Estimated by a model fitted to DFT

According to ML-predicted hybrid DFT (HSE06), the Na_Hf–H_i complex in monoclinic HfO2 [#14] has a pairing energy for Na_Hf^3- + H_i^- -> (Na_Hf-H_i)^4- (positive = bound) of -0.29 eV.